Estimated by a model fitted to DFT

Task: estimate the ML-predicted HSE06 result for Br at a site normally held by O in the first coordination shell of Re substituting for Sr in tetragonal SrTiO3.
Answer: binding energy of the +3 complex 0.14 eV

Q: What does surrogate HSE06 give for one Cu atom in place of a host Ga atom adjacent to the Fe_i defect in beta-Ga2O3?
A: The binding energy of the complex formed via Cu_Ga(-2) + Fe_i(+1) → Cu_Ga–Fe_i(-1) is 1.39 eV.

Q: What does estimated HSE06 give for titanium at a tungsten site next to a Mn_i interstitial in bulk 2H-WS2?
A: The fixed-charge binding energy for Ti_W(-1) + Mn_i(+2) → Ti_W–Mn_i(+1) is 1.64 eV.

Q: What does ML-estimated HSE06 give for Mg substituting for Zn in the first coordination shell of an interstitial Be atom in wurtzite ZnO?
A: The fixed-charge binding energy (q = +2) is 0.02 eV.